CuRbSe4 (P212121) was studied in ML-r2SCAN, where its electron polaron stabilization energy equals 17 meV.
Within ML-r²SCAN+U, Sr2GeO4 (I4/mmm) is found to have a ZPE of 58.5 meV/atom.
Within ML-r2SCAN, Sc2Si2O7 (C2/m) is found to have a ρ_calc of 3.48 g/cm³.
Within ML-r2SCAN, Cu2Sc2Lu2Se4S3 (I-42m) is found to have a zone-center wavenumber ν_LO of the highest longitudinal mode of 343 cm⁻¹.
Sc6Co2Sn (Immm) was studied in ML-r2SCAN, where its (ρλ)_max (worst transport axis) equals 66 ×10⁻¹⁶ Ω m².
Within ML-r2SCAN, La4B2O9 (P21/c) (temp. 300 K) is found to have a 100 × κ_C/(κ_P + κ_C) of 25.6.
Au5K4Fr (P4/mmm) was studied in ML-r2SCAN, where its energy spacing of the two uppermost valence bands equals 1.252 eV.
Within ML-r2SCAN, the Zn8Mn5 (02-21) surface (R3m) is found to have a scalar surface stress ½ Tr f (positive if tensile) of 1.25 N/m.
Within ML-r2SCAN, Co4Sn (C2/m) is found to have a resistivity–mean free path product along the best axis of 8.4 ×10⁻¹⁶ Ω m².
Within ML-r2SCAN, Ga4Y (Cmmm) is found to have a wavelength of the dip in R(λ) of 543 nm.
Within ML-r2SCAN, CaLa31HfVGe2Pt2 (P63/mmc) is found to have an optical absorption per unit volume of a small spherical particle in water between 400 and 700 nm of 16.9 μm²/μm³.
AsO2 (Pnna) was studied in ML-r²SCAN+rVV10, where its phonon contribution to the Helmholtz free energy (T = 50 K) equals 74.2 meV/atom.
Ca4BiO13As3 (P21/m) was studied in ML-r²SCAN shifted to the HSE06 gap, where its double refraction at long wavelengths equals 0.038.
Within ML-r²SCAN+rVV10, C26Br22InN4O10 (P-1) is found to have a DOS effective mass m_d* of the conduction band of 6.5 m_e.
BiAsGeO6 (P42nm) was studied in ML-r²SCAN+U, where its m_e* along c equals 0.78 m_e.
hexagonal Dy(10-10) on top of rhombohedral BaSiF6(11-20) was studied in ML-r²SCAN+rVV10, where its interfacial dipole shift equals 0.87 eV.